Predictions of a model fitted to DFT for known or invented materials:

Q: What does ML-r2SCAN with HSE06's shift give for amorphous Si86Y10Ca4 oxynitride with 11% N (remark: a learned potential made the glass; this method failed a lab check)?
A: The predicted Tauc gap is 5.9 eV.

Q: What does ML-HSE06 give for a native lithium interstitial in Li3(CO3)F (space group R-3c) (remark: further charges may be stable)?
A: The transition level above valence band (+1/0) is 6.1 eV.

Q: What does ML-r2SCAN+rVV10 give for CdInGaSe4 (space group I-4) (at 300 K)?
A: The isotopically pure lattice thermal conductivity is 4 W/(m K).

Q: What does ML-r2SCAN+rVV10 with HSE06 band edges give for the Li3N(11-20) (P6/mmm)/Si(110) (Fd-3m) heterointerface?
A: The valence offset (film less substrate) is -1.0 eV.

Task: estimate the ML-r²SCAN result for Ga0.35Zn0.26W0.22In0.17O1.7 glass (remark: a learned potential made the glass).
Answer: static dielectric constant 12

Q: What does ML-r²SCAN give for Sc9Cu2Ag6B3O22 (space group I-4)?
A: The static permittivity is 20.

Task: estimate the ML-HSE06 result for the (0001) facet of PrSmNb2O8 (space group P-31m) (from the bulk band edges) (remark: 4f levels left out).
Answer: ionization energy 7.6 eV

Q: What does ML-r2SCAN+rVV10 give for an InN(11-20) (P63mc)/Ge(100) (Fd-3m) junction (remark: this method failed a lab check)?
A: The work of separation is 1.9 J/m².

Q: What does ML-r²SCAN give for NbLi2P2 (space group P-3m1)?
A: The plasma frequency is 4.1 eV.

Q: What does ML-HSE06 give for C on Se's site in Ca2Sn2TeSe3 (space group P4/mmm) (remark: further charges may be stable)?
A: The transition level above valence band (0/-1) is 0.0 eV.

Task: estimate the ML model of a dielectric-dependent hybrid with spin–orbit coupling result for the junction between β-Al0.5Ga1.5O3 and β-Al0.75In0.25GaO3 grown on β-AlIn0.25Ga0.75O3(010) (remark: this method failed a lab check).
Answer: hole barrier from the first layer into the second 0.0 eV

Q: What does ML-r2SCAN+rVV10 give for a W(111) (Im-3m)/MoS2(0001) (P63/mmc) junction (remark: this method failed a lab check)?
A: The work of separation is 1.6 J/m².